Estimated by a model fitted to DFT

Fm-3m Rh (110)/Cmcm FeAl<sub>6</sub> (100) / estimated r2SCAN+rVV10 / W<sub>sep</sub> 5.17 J/m^2
Fd-3m NdPt<sub>2</sub> (110)/R-3m RbNdO<sub>2</sub> (10-14) / estimated r2SCAN+rVV10 (remark: this method failed a lab check: work of separation) / W<sub>sep</sub> 1.22 J/m^2
Ni (111)/YTaO<sub>4</sub> (010) / estimated r2SCAN+rVV10 (remark: this method failed a lab check: a work of adhesion's change between two substrates) / W<sub>sep</sub> 1.04 J/m^2
Pnma Pd<sub>3</sub>B (001)/Ia-3 Pr<sub>2</sub>O<sub>3</sub> (110) / estimated r2SCAN+rVV10 (remark: this method failed a lab check: work of separation) / W<sub>sep</sub> 1.61 J/m^2